Predictions of a model fitted to DFT for possibly hypothetical materials:

Formula & Symmetry & Method & Result \\
\hline
intermetallic Zn$_{5}$Rh$_{4}$ & I4/mmm, tetragonal & ML-r2SCAN & product of resistivity and electron mean free path along the least favourable axis 14 ×10⁻¹⁶ Ω m² \\
InBGe$_{2}$O$_{7}$ & P2$_{1}$/c, monoclinic & ML-r2SCAN & electron density-of-states effective mass 0.4 m_0 \\